# Machine-learning estimates

[ML-hybrid DFT (HSE06)] orthorhombic magnesium gallate (MgGa2O4) (space group Imma), ruthenium replacing magnesium (remark: further charges may be stable): trap level Et − Ev (0/−1) = 4.7 eV
[ML-r2SCAN+rVV10 with HSE06 band edges] rhombohedral bismuth(III) selenide (Bi2Se3) (space group R-3m), phosphorus replacing bismuth (remark: further charges may be stable): trap level Et − Ev (0/−1) = 1.0 eV